Estimates, from a fitted model

Sn3Sc (ML-estimated hardness: 150 HV)
Fe2Ho5Se2 (Cmcm, orthorhombic) (ML-estimated hardness: 585 HV)
FeV3C (ML-estimated hardness: 2800 HV)